Estimates from a network trained on simulations for possibly hypothetical materials:

We ran ML-r²SCAN on Ni7Si5 in C2/m and found that its CIE L* is 76.7. We ran ML-r²SCAN on PdIn6Sr12 in Im-3 and found that its CIE L* is 78.5. We ran ML-r²SCAN on Al7CuBa2 in Pbam and found that its CIE L* is 81.5. When Ca3Pt2InAl6 in R-3m is calculated with ML-r²SCAN, the CIE L* is 80.1. We ran ML-r²SCAN on Ag11Hg3 in Immm and found that its CIE L* is 93.9. We ran ML-r2SCAN+rVV10 on Zn3Ga2Te12Au4N3 in I-42m and found that its CIE L* is 66.8. When Ta2N5 in Pmmn is calculated with ML-r²SCAN, the CIE L* is 63.8. We ran ML-r²SCAN on Pt8SiNi2 in C2/m and found that its CIE L* is 85.1. We ran ML-r²SCAN on Pd2Si3 in Pnma and found that its CIE L* is 77.7. We ran ML-r²SCAN on Tb9Ti3Al6Pd2 in P21/m and found that its CIE L* is 78.1. When TaMoGaPt in Pmmm is calculated with ML-r²SCAN, the CIE L* is 79.3. When Hf3MgSc2 in P4/mmm is calculated with ML-r²SCAN, the CIE L* is 79.9.